{"compound": "Ba4Ce2BiNbO12", "space_group": "No. 148", "method": "ML-PBEsol+U", "static k value": 50.8}
{"compound": "fcc scandium", "system": "diffusion of interstitial scandium, path: the easiest", "method": "ML-r²SCAN on a learned potential's paths", "activation energy for migration [eV]": 0.24}